# Learned estimates of DFT results for real and hypothetical materials (not first-principles results)

## monoclinic Mn7ZnIn16Br32(10-1) surface [C2/m, No. 12]
ML-r2SCAN meta-GGA results
ionization potential: 5.30 eV